# Machine-learning estimates for materials that may not exist

With ML-DFT-r2SCAN, we obtain for 6H-SiC(0001̄) contacted by TiSb₂ a specific interface energy γi of 1.73 J/m^2.
With ML-DFT-r2SCAN, we obtain for SrGe on ZnSe(001) a specific interface energy γi of -1.38 J/m^2.
With ML-DFT-r2SCAN, we obtain for Mo on F-terminated diamond(111) a specific interface energy γi of -2.53 J/m^2.
Calculations on Ni3B on Si(111), with segregated H with ML-DFT-r2SCAN yield a specific interface energy γi of 0.05 J/m^2.
With ML-DFT-r2SCAN, we obtain for GaAs(110) contacted by ScAu a specific interface energy γi of -0.03 J/m^2.
With ML-DFT-r2SCAN, we obtain for Si(111) contacted by Nb₃Ga₂ a specific interface energy γi of 0.77 J/m^2.
With ML-DFT-r2SCAN, we obtain for In₂AsP(001) contacted by Ca₂In a specific interface energy γi of -1.28 J/m^2.
Calculations on Sc3Si5 on N-terminated diamond(110) with ML-DFT-r2SCAN yield a specific interface energy γi of 4.57 J/m^2.
Calculations on F-terminated diamond(111) contacted by Hf₂Ga with ML-DFT-r2SCAN yield a specific interface energy γi of -3.90 J/m^2.
Calculations on β-Ga₂O₃(001) contacted by La with ML-DFT-r2SCAN yield a specific interface energy γi of -6.00 J/m^2.
With ML-DFT-r2SCAN, we obtain for GaAs(100) contacted by Mg₂Er a specific interface energy γi of -1.24 J/m^2.
With ML-DFT-r2SCAN, we obtain for diamond(111) contacted by Co₃B a specific interface energy γi of 3.90 J/m^2.
Calculations on Si(100) contacted by Ti₃Ga, with In segregated at the interface with ML-DFT-r2SCAN yield a specific interface energy γi of 0.37 J/m^2.
With ML-DFT-r2SCAN, we obtain for BeTe(001) contacted by HfB₂ a specific interface energy γi of 1.93 J/m^2.
Calculations on ZnSe(001) contacted by YIr with ML-DFT-r2SCAN yield a specific interface energy γi of -0.66 J/m^2.
Calculations on ZnO(0001̄) contacted by IrSi with ML-DFT-r2SCAN yield a specific interface energy γi of 0.39 J/m^2.